Estimates for ideal, clean interfaces

Calculations on the InS(101)/ZnTe(110) interface with surrogate r²SCAN+rVV10 yield an ideal work of separation (W$_{sep}$) of 0.33 J m-2.

With surrogate r²SCAN+rVV10, we obtain for the ZrB$_{12}$(100)/NdZn(100) interface an ideal work of separation (W$_{sep}$) of 3.77 J m-2.

Calculations on a Cd(0001)/TiSi-terminated Mn5Si3-structured Ti$_{5}$Si$_{3}$(10−11) stack with surrogate r²SCAN+rVV10 (remark: this method has passed no lab check, and failed one on pairs that react) yield a separation work of 2.02 J m-2.

With surrogate r²SCAN+rVV10, we obtain for the TaN(10-10) [P-6m2]/PbZrO$_{3}$(001) interface (remark: this method failed a lab check: work of separation) an ideal work of separation (W$_{sep}$) of 1.81 J m-2.